Q: What does ML-r2SCAN with HSE06 band edges give for N on O's site in InPO4 (space group Cmcm) (in the growth that favours it most) (remark: further charges may be stable)?
A: The defect formation enthalpy with the Fermi energy at midgap is 2.45 eV.

Q: What does ML-HSE06 give for Li vacancy in Li2BeSnS4 (space group I-4) (remark: further charges may be stable)?
A: The acceptor level (−1/0) above E_v is 0.75 eV.

Q: What does an ML model of the study of a defect (r2SCAN+rVV10, against HSE06's band edges, with one trapped carrier's self-interaction removed) give for K on Ra's site in Ra4GeSiS8 (space group Pmc21) (remark: further charges may be stable)?
A: The ΔE_f of the defect at midgap under optimal growth conditions for its formation is -0.41 eV.

Task: estimate the ML-r2SCAN+rVV10 result for orthorhombic MgSiN2 (120) deposited on tetragonal MgF2 (100) (remark: this method failed a lab check).
Answer: work of separation 1.74 J/m^2

Q: What does an ML model of a dielectric-dependent hybrid+SOC give for the Sr0.5Ba0.5HfO3/Pb0.5Ba0.5HfO3 heterojunction, pseudomorphic on KNbO3(001) (remark: this method failed a lab check)?
A: The conduction band offset E_c(Ba0.5Pb0.5HfO3) − E_c(Ba0.5Sr0.5HfO3) is -1.21 eV.

Task: estimate the ML-r2SCAN+rVV10 result for bilayer ZrTiSe4 (remark: this method failed a lab check).
Answer: work of separation 0.310 J/m^2

Task: estimate the ML-r2SCAN+rVV10 result for 83ZrO₂-17Sc₂O₃ glass (mol%) (remark: a learned potential made the glass).
Answer: ρ 5.10 g/cm³

Q: What does ML-r²SCAN give for the La2GeO4Se(001) surface (space group Pbcm) (from the bulk band edges)?
A: The ionization potential (IP) is 4.48 eV.